# Estimates from a network trained on simulations for real and hypothetical materials (not first-principles results)

ML-r²SCAN run on Ba2InScSe5(0 1 0) slab [Cmc2_1, no. 36] finished: IP = 5.46 eV